Compound & Symmetry & Method & Bulk modulus [GPa] \\
\hline
Sr2MnO3Br & P-1 & ML-r²SCAN+U & 66 \\
C$_{12}$H$_{12}$CuN$_{4}$O$_{4}$ & #15 & ML-r²SCAN+rVV10 & 19.0 \\
Ba$_{2}$CuZn$_{3}$N$_{4}$ & #115 & ML-r2SCAN & 100 \\
BaNaCaNb$_{5}$O$_{15}$ & #82 & ML-r2SCAN & 126 \\